| crystal | space group | method | DFT+SOC formation energy [eV per atom] |
|---|---|---|---|
| Ir2MgSn | P4/mmm, No. 123 | ML-r²SCAN | -0.3 |
| Ho3W | Pnma, No. 62 | ML-r²SCAN | 0.1 |
| Hf5AgBi3 | P312 | ML-r²SCAN | -0.1 |
| CoRhRuV | Pmmm, No. 47 | ML-r²SCAN | -0.2 |